Q: What does ML-r2SCAN+rVV10 give for Ge₇H₈C₇I₂ (#146)?
A: The predicted band gap is 2.46 eV.

Task: estimate the ML-r2SCAN result for Ba₂Ca₂SbAsO (#107).
Answer: εs 20.8

Task: estimate the ML-r2SCAN result for BiZnF5 (C2/c).
Answer: εs 14.2

Q: What does ML-r2SCAN give for Na₂CdSiO₄ (#31) (calculated at 300 K)?
A: The lattice thermal conductivity κ_pure of isotopically pure material is 4.4 W/m·K.

Task: estimate the ML-r2SCAN+rVV10 with HSE06 band edges result for a P4₂/n Hf₃Ge(100)/F4̄3m ZnS(100) stack, lattice match 2 (remark: this method failed a lab check).
Answer: φBn 1.49 eV

Task: estimate the ML-r2SCAN result for amorphous GePSe (atomic ratio Ge:P:Se = 39:24:37) (remark: a learned potential made the glass).
Answer: static relative permittivity 17.8

Q: What does ML-r2SCAN give for the BeTe(001)–HfC interface?
A: The specific interfacial energy is 0.91 J m⁻².

Q: What does ML-r2SCAN with hybrid band edges give for a GaN channel with an a-Be₀.₉Si₀.₁Se₁.₁ dielectric (remark: a learned potential made the glass; this method failed a lab check)?
A: The electron tunneling barrier is 1.78 eV.

Task: estimate the ML-r2SCAN+rVV10 result for BaB₂C₂ (#11).
Answer: isotope-pure κph at T = 300 K, averaged over directions (BTE, r2SCAN) 27.4 W/m·K

Task: estimate the ML-r2SCAN result for Y2Pd3PtIn4 (P-4m2).
Answer: plasma energy 4.67 eV

Q: What does ML-r2SCAN give for Ca₂MgZr₃Ti₂PoO₁₅ (#2)?
A: The isotope-pure κph at T = 300 K, averaged over directions (BTE, r2SCAN) is 2.08 W/m·K.

Task: estimate the ML-r2SCAN+rVV10 result for Ta₂Nb₅In₈AgIr₃ (#148).
Answer: incompressibility 145 GPa